Estimates from a network trained on simulations for possibly hypothetical materials

ML-r²SCAN+U run on Cd8MgFe2F24 in P2_1/c finished: DFT+SOC formation energy = -2.65 eV/atom